Predictions of a model fitted to DFT (not simulated directly)

Fe<sub>3</sub>Ga<sub>4</sub>Si<sub>3</sub> [Im-3m] by ML-r2SCAN => cohesive energy (E<sub>coh</sub>) 3.9 eV atom⁻¹
GeI2 [P42/m] by ML-r2SCAN+rVV10 => cohesive energy (E<sub>coh</sub>) 2.6 eV atom⁻¹
Sr<sub>4</sub>Zr<sub>3</sub>TiO<sub>12</sub> [P4/mmm] by ML-r2SCAN => cohesive energy (E<sub>coh</sub>) 6.7 eV atom⁻¹
Ti<sub>4</sub>MnCN<sub>4</sub> [R3m] by ML-r2SCAN => cohesive energy (E<sub>coh</sub>) 6.4 eV atom⁻¹
Hf4MoIr3 [P4/mmm] by ML-r2SCAN => cohesive energy (E<sub>coh</sub>) 7.3 eV atom⁻¹
YAl(BO3)2 [Aem2] by ML-r2SCAN => cohesive energy (E<sub>coh</sub>) 6.8 eV atom⁻¹
Mg<sub>6</sub>Co<sub>3</sub>BeGe<sub>5</sub> [Imm2] by ML-r2SCAN => cohesive energy (E<sub>coh</sub>) 3.3 eV atom⁻¹
Al2SbAsS8 [I222] by ML-r2SCAN+rVV10 => cohesive energy (E<sub>coh</sub>) 3.7 eV atom⁻¹